amorphous As29Te71 by an ML model of a learned potential => density 5.58 g/cm³
amorphous As22Si7Sb71 by an ML model of a learned potential => density 5.55 g/cm³
amorphous 47.3Al2O3–47.3SiO2–5.3Y2O3 (mol%) by an ML model of a learned potential => density 2.85 g/cm³
amorphous Al0.36Te0.35Ti0.29O1.213N0.404 by an ML model of a learned potential => density 4.21 g/cm³